Approximate values: calculated results with some random noise added.

Here the pairing energy (neutral pair from neutral constituents, positive if bound) for sulfur replacing oxygen neighboring a lithium interstitial defect in α-quartz O2Si (remark: the host may rearrange around S_O–Li_i(0)) is given by approximate DFT-HSE06 as about -0.32 eV.
Modelling nitrogen replacing oxygen neighboring a hydrogen interstitial defect in monoclinic HfO2 with approximate DFT-HSE06, one finds that the pairing energy (neutral pair from neutral constituents, positive if bound) is about 4.87 eV.
For Sr on La's site next to a vacancy of O in hexagonal La2O3 (P-3m1), approximate DFT-HSE06 gives the pairing energy (neutral pair from neutral constituents, positive if bound) as 4.5 eV.
For oxygen replacing arsenic neighboring a missing arsenic atom in AlAs (remark: the host may rearrange around O_As–v_As(0); O_As–v_As can rearrange into a lower defect), the pairing energy (neutral pair from neutral constituents, positive if bound) at the approximate DFT-HSE06 level of theory is about 1.09 eV.
What does approximate DFT-HSE06 give for the pairing energy (neutral pair from neutral constituents, positive if bound) of a substitutional arsenic atom neighboring a substitutional nitrogen atom in Si? about 1.96 eV.
For calcium replacing lanthanum neighboring hafnium replacing aluminum in rhombohedral AlLaO3 (R-3c), we find the approximate DFT-HSE06 pairing energy (neutral pair from neutral constituents, positive if bound) to be about 4.61 eV.
Question: For nitrogen replacing oxygen neighboring a hydrogen interstitial defect in quartz (O2Si) (P3221), what is the pairing energy (neutral pair from neutral constituents, positive if bound) in approximate DFT-HSE06? Answer: 5.51 eV.
[approximate DFT-HSE06] The pairing energy (neutral pair from neutral constituents, positive if bound) for F on O's site next to Si on Ga's site in InGaZnO4 (P2/m, an ordered alloy) is -0.15 eV.
The pairing energy (neutral pair from neutral constituents, positive if bound) that approximate DFT-HSE06 assigns to silicon replacing aluminum neighboring a missing aluminum atom in rhombohedral AlLaO3 (remark: the host may rearrange around Si_Al–v_Al(0)) is about 4.74 eV.
At the approximate DFT-HSE06 level, the pairing energy (neutral pair from neutral constituents, positive if bound) for copper replacing gallium neighboring tin replacing gallium in AsGa is about 1.79 eV.
In this work, the pairing energy (neutral pair from neutral constituents, positive if bound) for fluorine replacing sulfur neighboring selenium replacing sulfur in 2H-MoS2 (remark: F_S–Se_S(0) has its parts in two layers) at the approximate DFT-HSE06 level is 0.1 eV.
With approximate DFT-HSE06, the pairing energy (neutral pair from neutral constituents, positive if bound) for a hydrogen interstitial defect neighboring a hydrogen interstitial defect in Ge is 2.8 eV.
Here the pairing energy (neutral pair from neutral constituents, positive if bound) for nitrogen replacing oxygen neighboring titanium replacing hafnium in ferroelectric orthorhombic HfO2 is given by approximate DFT-HSE06 as about 0.29 eV.
For Mg on Hf's site next to Ti on Hf's site in monoclinic HfO2 (P21/c), the approximate DFT-HSE06 pairing energy (neutral pair from neutral constituents, positive if bound) is about 0.67 eV.
[approximate DFT-HSE06] The pairing energy (neutral pair from neutral constituents, positive if bound) for La on Sr's site next to La on Sr's site in tetragonal SrTiO3 (I4/mcm) (remark: sensitive to the host's soft mode; the perfect host can distort, which the reference lacks) is 0.66 eV.
